Q: What does ML-r2SCAN give for Au₂Pb in contact with InP(110)?
A: The interface energy is 0.4 J/m^2.